# ML estimates (not calculations)

| Formula | Space group | System | Functional | Remark | Result |
|---|---|---|---|---|---|
| thallium titanium chloride (Tl2TiCl6) | Fm-3m | (110) facet, from the bulk band edges | ML-HSE06 hybrid DFT | - | valence band maximum below the vacuum level 7.8 eV |
| amorphous Si65Sr19Ti16 oxynitride with 25% N | - | - | an ML model of a learned potential | - | mass per unit volume 3.1 g/cm^3 |
| Zn5CuNi3O5 | Cmcm | - | ML-r2SCAN meta-GGA | - | electron-phonon resistivity at 300 K 30 μΩ cm |
| CaFe2O4-type SrSm2O4 | - | - | ML-r2SCAN meta-GGA | - | me* 0.8 m_e |
| P63mc ZnS(10-10) [4H polytype] on Fddd RuGa2(001) | - | - | ML-r²SCAN+rVV10 | this method failed a lab check | ideal work of separation (W_sep) 1.2 J/m2 |
| Mo2N contact on InAs(001) | - | - | ML-r2SCAN meta-GGA | - | γ_int 1.0 J/m2 |
| Pm-3m ScRh3(110) on P-4m2 InGaAs2(001) [zincblende (100)] | - | - | ML-r²SCAN+rVV10 with HSE06 band edges | this method failed a lab check | ΦBn 0.2 eV |
| copper lanthanum chromium selenide (CuLaCr4Se8) | F-43m | neutral copper-site vacancy, copper chemical potential at its upper limit | ML-r2SCAN meta-GGA | - | defect formation enthalpy ΔHf 0.4 eV |
| gallium titanium oxide (Ga2Ti2O7) | Cmc21 | - | ML-r2SCAN meta-GGA | without LO-TO splitting | maximum zone-center phonon frequency (no LO-TO splitting) 865 cm^-1 |
| Sb | R-3m | dilute Ag solute | ML-r²SCAN+rVV10 | - | dissolution energy from the elemental solute 0.9 eV |
| Bi1 Co4 O16 Sb3 | P-1 | - | ML-r2SCAN meta-GGA | - | enthalpy of formation -1.3 eV/atom |
| silver magnesium indium selenide (AgMgInSe3) | Cm | aluminum substituting for magnesium, defect formation energy minimized over growth conditions | ML-r²SCAN+rVV10 with HSE06 band edges | further charges may be stable | formation energy (EF = Eg/2) 0.2 eV |